Estimated by a model fitted to DFT

Crystal & System & Theory & Remark & 0/-2 level, VBM-referenced [eV] \\
\hline
monoclinic HfO2 & single Al atom replacing Hf next to one B atom in place of a host Hf atom & ML-HSE06 & shallow levels aren't counted & 1.51 \\